Surrogate-model predictions

ML-estimated r2SCAN+rVV10 predicts that Immm Ti3B4(001) with a Cmcm CaAg(001) overlayer has a work of separation of 1.54 J/m².